ML estimates for possibly hypothetical materials (not first-principles results).

Compound; Space group; Functional; Ordinary refractive index at 589 nm
AmAs3BaS4Si3; P4_2, No. 77; ML-r²SCAN+rVV10 shifted to the HSE06 gap; 2.88
Cl6Hg2LiRh; P-3m1, No. 164; ML-r²SCAN+rVV10 shifted to the HSE06 gap; 2.12
Ac2O5Se2Ti2; I4/mmm, No. 139; ML-r²SCAN shifted to the HSE06 gap; 2.71
CoAl2Se4; P-3; ML-r²SCAN+rVV10 shifted to the HSE06 gap; 2.68
TlYSe2; R-3m; ML-r²SCAN+rVV10 shifted to the HSE06 gap; 2.93
Cl2Mg2S; P-3m1, No. 164; ML-r²SCAN+rVV10 shifted to the HSE06 gap; 1.93
HgMn3Te4; P-4m2; ML-r²SCAN+rVV10 shifted to the HSE06 gap; 3.20
IrO19V7; P6_322, No. 182; ML-r²SCAN shifted to the HSE06 gap; 3.01